Machine-learning estimates, not calculations

formula	symmetry	system	functional	result
cubic Sc2O3	Ia-3	La_Sc substitution next to zinc replacing a scandium atom	ML-HSE06	binding energy when E_F lies at the conduction band's bottom 0.4 eV
Ga2O3	C2/m	-1 state of H interstitial, β-phase	ML-r2SCAN	long-range migration barrier 0.95 eV